# A fitted model's guesses for possibly hypothetical materials (not simulated directly)

compound; symmetry; system; theory; remark; result
Ra3FeWO7; I4mm, #107; -; ML-r2SCAN+U; -; bulk modulus B 104 GPa
Mn3Al2ZnPd6; R-3; -; ML-PBEsol; -; enthalpy of formation -0.4 eV atom⁻¹
Zn2NiO4; P4_122, #91; evaluated at temperature T = 300 K; ML-r2SCAN+U; -; isotopically pure κ_ph 17 W/(m K)
β-Al0.5In0.25Ga1.25O3/β-(AlxGa1−x)2O3 (x = 0.375) heterojunction, (001) orientation, at the in-plane lattice constant of β-AlGaO3; -; -; an ML model of a dielectric-dependent hybrid with spin–orbit coupling; this method failed a lab check; ΔE_c (second layer relative to the first layer) 0.6 eV
Hg in hcp Co at 650 K; -; -; ML-r2SCAN; -; free energy change per solute atom on segregation from the bulk to grain boundaries -0.6 eV
Rh20Al3Se6; Fm-3m, #225; -; ML-PBEsol; -; enthalpy of formation -0.3 eV atom⁻¹
β-(InxGa1−x)2O3 (x = 0.125)/β-(AlxGa1−x)2O3 (x = 0.375) heterojunction, (001) orientation, at the in-plane lattice constant of β-Al0.5Ga1.5O3; -; -; an ML model of a dielectric-dependent hybrid with spin–orbit coupling; this method failed a lab check; ΔE_c (second layer relative to the first layer) 0.9 eV
MgTa2O6(101) on an AgCu2PS4(010) substrate; -; -; ML-r2SCAN+rVV10 with HSE06 band edges; -; ΔE_v (film relative to the substrate) -2.3 eV